{"compound": "Al2 Ga1 Mg1", "space_group": "P42/mmc, #131", "system": "paired Mg-on-Al and Al-on-Mg antisites, charge: 0", "method": "ML-r2SCAN meta-GGA", "energy to exchange two nearby atoms [eV]": 0.14}
{"compound": "S2 W1", "space_group": "P63/mmc, #194", "system": "paired S-on-W and W-on-S antisites, charge: 0", "method": "ML-r2SCAN+rVV10", "energy to exchange two nearby atoms [eV]": 9.91}